Approximate values from a learned model

When BaMg₆Si₄ (space group No. 187) is calculated with ML-DFT (r2SCAN), the unscreened Drude plasma energy is 2.1 eV.
When Y₂IrPt₃Mg₄ (space group No. 115) is calculated with ML-DFT (r2SCAN), the unscreened Drude plasma energy is 4.3 eV.
When Sc5MgIn4 (space group P4/mmm) is calculated with ML-DFT (r2SCAN), the unscreened Drude plasma energy is 3.0 eV.
We ran ML-DFT (r2SCAN) on Al32Cr3Pt16Rh21 (space group R-3m) and found that its unscreened Drude plasma energy is 3.3 eV.
We ran ML-DFT (r2SCAN) on Ti₅Co₂AlC₅ (space group No. 123) and found that its unscreened Drude plasma energy is 2.4 eV.
We ran ML-DFT (r2SCAN) on V₅NbNi₄ (space group No. 123) and found that its unscreened Drude plasma energy is 3.8 eV.
We ran ML-DFT (r2SCAN) on MgIn₂CuPt₁₂ (space group No. 38) and found that its unscreened Drude plasma energy is 4.8 eV.
We ran ML-DFT (r2SCAN) on La2RuPd3Ge4 (space group P-4m2) and found that its unscreened Drude plasma energy is 3.8 eV.